Machine-learning estimates, not calculations

| Crystal | Method | Remark | Result |
|---|---|---|---|
| Im-3m Ta(110) on P-62m TaN(10-10) | ML-r2SCAN+rVV10 | - | work of interfacial separation 5.37 J/m2 |
| PdAs<sub>2</sub> (100) (Pa-3) on an In<sub>4</sub>Se<sub>3</sub> (010) (Pnnm) substrate | ML-r2SCAN+rVV10 | this method failed a lab check: work of separation | work of interfacial separation 0.51 J/m2 |
| Zr (0001) (P6<sub>3</sub>/mmc) on an YGe (010) (Cmcm) substrate | ML-r2SCAN+rVV10 | - | work of interfacial separation 3.2 J/m2 |
| Al (100) (Fm-3m) on a MgBr<sub>2</sub> (0001) (P-3m1) substrate | ML-r2SCAN+rVV10 | this method failed a lab check: work of separation | work of interfacial separation 0.23 J/m2 |
| P63/mmc Zn(0001) on Pnma PtGe(001) | ML-r2SCAN+rVV10 | - | work of interfacial separation 1.73 J/m2 |
| ZrMo<sub>2</sub> (110) (Fd-3m) on a Rb<sub>2</sub>S<sub>3</sub> (100) (Cmc2<sub>1</sub>) substrate | ML-r2SCAN+rVV10 | this method failed a lab check: work of separation | work of interfacial separation 3.52 J/m2 |
| P6/mmm NbAu2(10-10) on Pnma PdGe(011) | ML-r2SCAN+rVV10 | - | work of interfacial separation 3.39 J/m2 |
| LaRh<sub>2</sub> (111) (Fd-3m) on a ZrS<sub>3</sub> (001) (P2<sub>1</sub>/m) substrate | ML-r2SCAN+rVV10 | this method failed a lab check: work of separation | work of interfacial separation 1.88 J/m2 |
| P63/mmc Zr2InN(0001) on Fm-3m Mg2Si(111) | ML-r2SCAN+rVV10 | this method failed a lab check: work of separation | work of interfacial separation 2.09 J/m2 |
| Pm-3m LaPb3(110) on P63/mmc PtSb(10-10) | ML-r2SCAN+rVV10 | - | work of interfacial separation 1.34 J/m2 |
| TaSi<sub>2</sub> (0001) (P6<sub>4</sub>22) on a RuB<sub>2</sub> (100) (Pmmn) substrate | ML-r2SCAN+rVV10 | - | work of interfacial separation 4.02 J/m2 |
| TaN (100) (Fm-3m) on a BaMg<sub>2</sub>As<sub>2</sub> (0001) (P-3m1) substrate | ML-r2SCAN+rVV10 | this method failed a lab check: work of separation | work of interfacial separation 0.92 J/m2 |
| RuAl (111) (Pm-3m) on a Cu (110) (Fm-3m) substrate | ML-r2SCAN+rVV10 | - | work of interfacial separation 4.41 J/m2 |
| Fm-3m Ca(110) on Pm-3m TiRu(111) | ML-r2SCAN+rVV10 | - | work of interfacial separation 2.71 J/m2 |
| Pb (111) coating on TiSi (110) | ML-r2SCAN+rVV10 | this method has passed no lab check, and failed one on pairs that react | work of separation (WoS) 1.31 J/m2 |
| Mg (0001) (P6<sub>3</sub>/mmc) on a ZrTe (10-10) (P-6m2) substrate | ML-r2SCAN+rVV10 | - | work of interfacial separation 0.66 J/m2 |